Machine-learning estimates, not calculations

{"compound": "monoclinic HfO2", "system": "Be occupying one Hf site next to the Sn-on-Hf substitution", "method": "estimated HSE06", "remark": "shallow levels aren't counted", "transition level above valence band (+1/0) [eV]": 0.73}
{"compound": "θ-Al2O3", "system": "Ga_Al substitutional defect and the C interstitial side by side", "method": "ML-estimated HSE06", "remark": "shallow levels aren't counted", "thermodynamic charge transition level (+2/+1) from the valence band [eV]": 1.76}